In0.5Al0.1875Ga0.3125Sb/In0.5625Al0.375Ga0.0625Sb heterojunction (substrate: InP(001))
functional: ML-HSE06+SOC
remark: this method failed a lab check
valence band offset (In0.5Al0.1875Ga0.3125Sb relative to In0.5625Al0.375Ga0.0625Sb): 0.08 eV

In0.1875Al0.4375Ga0.375As/GaAsP (P content 43.75%) heterojunction (substrate: AlP(001))
functional: ML-HSE06+SOC
remark: this method failed a lab check
valence band offset (In0.1875Al0.4375Ga0.375As relative to GaAs0.5625P0.4375): 0.11 eV

GaAs/InAlP (In content 6.25%) heterojunction (substrate: Ge(110))
functional: ML-HSE06+SOC
remark: this method failed a lab check
valence band offset (GaAs relative to In0.0625Al0.9375P): 0.91 eV

InAlAs (In content 68.75%)/InAlP (In content 87.5%) heterojunction (substrate: InAs(001))
functional: ML-HSE06+SOC
remark: this method failed a lab check
valence band offset (In0.6875Al0.3125As relative to In0.875Al0.125P): 0.19 eV

GaAsP (P content 12.5%)/MgSSe (Se content 43.75%) heterojunction (substrate: GaAs(001))
functional: ML-HSE06+SOC
remark: this method failed a lab check
valence band offset (GaAs0.875P0.125 relative to MgS0.5625Se0.4375): 2.06 eV

InGaSb (In content 12.5%)/AlGaSb (Al content 81.25%) heterojunction (substrate: GaSb(001))
functional: ML-HSE06+SOC
remark: this method failed a lab check
valence band offset (In0.125Ga0.875Sb relative to Al0.8125Ga0.1875Sb): 0.41 eV

GaAs/GaAs0.375Sb0.625 on GaAs0.6875Sb0.3125(001)
functional: ML-HSE06+SOC
remark: this method failed a lab check
valence band offset (GaAs relative to GaAs0.375Sb0.625): -0.51 eV

In0.25Al0.75As/Al0.25Ga0.75Sb on InP(001)
functional: ML-HSE06+SOC
remark: this method failed a lab check
valence band offset (In0.25Al0.75As relative to Al0.25Ga0.75Sb): -1.09 eV

InGaP (In content 50%)/AlAsP (P content 31.25%) heterojunction (substrate: AlAs0.3125P0.6875(001))
functional: ML-HSE06+SOC
remark: this method failed a lab check
valence band offset (In0.5Ga0.5P relative to AlAs0.6875P0.3125): 0.26 eV

Al0.125Ga0.875Sb/AlAs0.125Sb0.875 on InAs0.75P0.25(001)
functional: ML-HSE06+SOC
remark: this method failed a lab check
valence band offset (Al0.125Ga0.875Sb relative to AlAs0.125Sb0.875): 0.49 eV

Ge/Si0.96875Sn0.03125 on Al0.4375Ga0.5625As(110)
functional: ML-HSE06+SOC
remark: this method failed a lab check
valence band offset (Ge relative to Si0.96875Sn0.03125): 0.55 eV

ZnTe/ZnMgS (Zn content 56.25%) heterojunction (substrate: GaAs(001))
functional: ML-HSE06+SOC
remark: this method failed a lab check
valence band offset (ZnTe relative to Zn0.5625Mg0.4375S): 2.18 eV

GaAs0.875P0.125/Al0.5625Ga0.4375As on GaAs(001)
functional: ML-HSE06+SOC
remark: this method failed a lab check
valence band offset (GaAs0.875P0.125 relative to Al0.5625Ga0.4375As): 0.29 eV

Al0.125Ga0.875As/GaN on ZnO(10−10)
functional: ML-HSE06+SOC
remark: this method failed a lab check
valence band offset (Al0.125Ga0.875As relative to GaN): 0.84 eV

AlP/Zn0.0625Mg0.9375S0.6875Te0.3125 on MgS(001)
functional: ML-HSE06+SOC
remark: this method failed a lab check
valence band offset (AlP relative to Zn0.0625Mg0.9375S0.6875Te0.3125): 0.03 eV

ZnCdSe (Zn content 25%)/AlAsSb (Sb content 18.75%) heterojunction (substrate: InP(001))
functional: ML-HSE06+SOC
remark: this method failed a lab check
valence band offset (Zn0.25Cd0.75Se relative to AlAs0.8125Sb0.1875): -0.71 eV